Estimated by a model fitted to DFT

At the ML-predicted r²SCAN+rVV10 level, Fm-3m PaN(100) on P4/nmm SnO(001) (remark: this method failed a lab check: work of separation) shows a work per unit area to separate the interface into two free surfaces of 1 J/m².

According to ML-predicted r²SCAN+rVV10, I41/amd CaCrO4(110) on Fm-3m K2Pt(111) has a work per unit area to separate the interface into two free surfaces of 0.5 J/m².

According to ML-predicted r²SCAN+rVV10, Pm-3m PrCd(111) on I4/mcm CuAl2(110) has a work per unit area to separate the interface into two free surfaces of 2.3 J/m².

According to ML-predicted r²SCAN+rVV10, CaAg (001) (Cmcm) grown on YSi (001) (Cmcm) has a work per unit area to separate the interface into two free surfaces of 1.4 J/m².

According to ML-predicted r²SCAN+rVV10, TaS2 (0001) (P6_3/mmc) grown on CuAlO2 (11-20) (R-3m) (remark: this method failed a lab check: work of separation) has a work per unit area to separate the interface into two free surfaces of 0.7 J/m².

At the ML-predicted r²SCAN+rVV10 level, Pm-3m MgAu(110) on I41md TaP(101) shows a work per unit area to separate the interface into two free surfaces of 2.1 J/m².

At the ML-predicted r²SCAN+rVV10 level, Ca (111) (Fm-3m) grown on MgGeN2 (100) (Pna2_1) (remark: this method failed a lab check: work of separation) shows a work per unit area to separate the interface into two free surfaces of 2.3 J/m².

According to ML-predicted r²SCAN+rVV10, ScNi2 (110) (Fd-3m) grown on HfRu (110) (Pm-3m) has a work per unit area to separate the interface into two free surfaces of 4.1 J/m².

At the ML-predicted r²SCAN+rVV10 level, LiZnP (110) (F-43m) grown on Pb2ZrTiO6 (110) (I4mm) [perovskite (100)] shows a work per unit area to separate the interface into two free surfaces of 1 J/m².

At the ML-predicted r²SCAN+rVV10 level, YSi2 (001) (I4_1/amd) grown on CuInTe2 (001) (I-42d) (remark: this method failed a lab check: work of separation) shows a work per unit area to separate the interface into two free surfaces of 1.2 J/m².

According to ML-predicted r²SCAN+rVV10, I4/mcm CoSn2(110) on Fm-3m BaO(100) (remark: this method failed a lab check: work of separation) has a work per unit area to separate the interface into two free surfaces of 0.8 J/m².

According to ML-predicted r²SCAN+rVV10, ZrAl3 (001) (I4/mmm) grown on Sn (110) (I4_1/amd) has a work per unit area to separate the interface into two free surfaces of 1.8 J/m².